None of the values below was calculated or measured; each is a machine-learned estimate of what the named method would yield. Some random noise has been added.

The segregation energy (negative when the best interface site is more stable than a site inside the semiconductor) obtained with surrogate r2SCAN for one Al atom in an interstitial position placed at the Pd-on-Si(001) interface (remark: an idealized interface) is -3.9 eV.
Based on surrogate r2SCAN, the segregation energy (minimum dopant energy over interface sites minus its energy within the semiconductor) for an interface between TaB2 and Si(001) containing the Se-on-Si substitution (remark: an idealized interface) is estimated at about -2.0 eV.
We consider As at a site normally held by Si located at the Si(001)/Ni boundary (remark: an idealized interface), for which the surrogate r2SCAN minimum segregation energy (interface minus semiconductor interior, at the most favourable site) is about -0.63 eV.
Note that the surrogate r2SCAN segregation energy per atom (most stable interface position minus a position inside the semiconductor) for a single Ga atom replacing Si at the junction of BaGe and Si(111) (remark: an idealized interface) is -0.9 eV.
Going by surrogate r2SCAN, the dopant segregation energy (best interface site relative to the semiconductor interior, negative if the interface is preferred) for an interstitial Na atom at the interface that Si(001) forms with Ni3Ge (Cu3Au type) (remark: an idealized interface) should be -2.52 eV.
For Be at a site normally held by Si at the interface of RhSi on SiGe(001) (remark: an idealized interface), we find the surrogate r2SCAN segregation energy (negative when the best interface site is more stable than a site inside the semiconductor) to be -1.33 eV.
